Surrogate-model predictions

When the C40 TaGe2 (10-11)/orthorhombic Ru2Si (100) interface is calculated with ML-estimated r²SCAN+rVV10, the separation work is 4.55 J m⁻².
We ran ML-estimated r²SCAN+rVV10 on Ni (111) bonded to Ni2B (112) (remark: this method has passed no lab check, and failed one on pairs that react) and found that its ideal work of separation (W_sep) is 4.22 J m⁻².
When Pm-3m VIr3(110) on Pm-3m TmMg(100) is calculated with ML-estimated r²SCAN+rVV10, the separation work is 4.91 J m⁻².
We ran ML-estimated r²SCAN+rVV10 on Immm LiC(011) on Fd-3m C(100) and found that its separation work is 1.47 J m⁻².